Surrogate-model predictions

{"compound": "Tl(0001) on Rh(100)", "method": "estimated r²SCAN+rVV10", "work of interfacial separation [J m⁻²]": 2.83}
{"compound": "Nb3Sn(111) on SrZn2As2(0001)", "method": "estimated r²SCAN+rVV10", "remark": "this method failed a lab check: work of separation", "work of interfacial separation [J m⁻²]": 2.61}
{"compound": "Cr(110)/C(110) (diamond type) interface", "method": "estimated r²SCAN+rVV10", "remark": "this method failed its lab check", "work of separation (WoS) [J m⁻²]": 5.85}
{"compound": "P4/nmm TaMoN(001) on Pm-3m PbTiO3(100)", "method": "estimated r²SCAN+rVV10", "remark": "this method failed a lab check: work of separation", "work of interfacial separation [J m⁻²]": 1.87}